Machine-learning estimates for real and hypothetical materials (not simulated directly):

Crystal	Space group	System	Method	Ionization potential [eV]
tetragonal Mg2O4Pt	P4122, #91	(210) face, from the bulk band edges	ML-DFT-r2SCAN	5.81
cubic O12Sc5Y3	Ia-3d, #230	(110) face, from the bulk band edges	ML-DFT-HSE06	6.52